Crystal, Symmetry, Case, Method, Remark, Result
LiAc2InS5, Cmc21, (001) surface, ML-r²SCAN, -, surface energy 0.6 J/m²
MgNiIr, P4322, -, ML-r²SCAN, -, estimated band gap 0.0 eV
Cu₂O (111) (cuprite structure) with an Ag (111) overlayer, -, -, ML-r2SCAN+rVV10 with HSE06 band edges, -, electron barrier 1.0 eV
Mg₄ReGe₆WN₄ (211̄) surface, "Pm, monoclinic", -, ML-r²SCAN, -, surface energy 1.1 J/m²
β-Al0.75In0.25GaO3/β-Al1.25Ga0.75O3 on β-Ga2O3(−201), -, -, an ML model of a dielectric-dependent hybrid + spin-orbit coupling, this method failed a lab check, electron barrier from the first layer into the second 0.5 eV
barium indium oxide Ba₂In₂O₅, "C2/m, monoclinic", -, ML-r²SCAN, -, electron effective mass 0.3 electron masses
monolayer SnO in contact with TiS₂, -, -, ML-r2SCAN+rVV10 with HSE06 band edges, this method failed a lab check, electron barrier 3.2 eV
Ti₁₇Ge₂Ir₃N₁₄, "R3̄m, rhombohedral", -, ML-GGA-PBEsol, -, estimated band gap 0.0 eV
intermetallic YPt₄Be, "P6̄m2, hexagonal", -, ML-r²SCAN, -, estimated band gap 0.0 eV
Na₃OCl (110)/Sr₃BiN (110), -, -, ML-r2SCAN+rVV10, this method failed a lab check, work of separation 1.2 J/m²
ZnWO₄ (010) (wolframite structure) with an In (101) overlayer, -, -, ML-r2SCAN+rVV10 with HSE06 band edges, -, electron barrier 0.4 eV
Tl₃HfNa₃RaSe₉, "C2, monoclinic", -, ML-HSE, -, estimated band gap 1.6 eV